Zr₆Al₄Na₂RbN₁₃ (space group P-3m1, trigonal) / ML-r²SCAN / estimated band gap 1.34 eV
LiBCl4 (space group I-42m) / ML-r²SCAN / estimated band gap 6.38 eV
Dy31AsS48 (space group R3) / ML-r²SCAN (remark: 4f levels left out) / estimated band gap 2.02 eV
TiAl₃NiN₅ (space group P-42m, tetragonal) / ML-r²SCAN / estimated band gap 0.29 eV
FeSc₉Se₂S₂ (space group P6₃mc, hexagonal) / ML-r²SCAN / estimated band gap 0.00 eV
Y5Mn3Ni10Se12S4 (space group P42/mnm) / ML-r²SCAN / estimated band gap 0.03 eV
VTi₄C₄N (space group I4/m, tetragonal) / ML-r²SCAN / estimated band gap 0.00 eV
ZrTeO4 (space group P21/m) / ML-r²SCAN / estimated band gap 3.42 eV
Os₂ZrPd (space group P4/mmm, tetragonal) / ML-r²SCAN+rVV10 / estimated band gap 0.00 eV
HfZrTiPbO8 (space group C2/c) / ML-r²SCAN+rVV10 / estimated band gap 2.26 eV
SrZnAl3 (space group I4mm) / ML-r²SCAN+rVV10 / estimated band gap 0.00 eV
C₁₇H₁₆Cl₄O₂ (space group P-1, triclinic) / ML-r²SCAN+rVV10 / estimated band gap 3.29 eV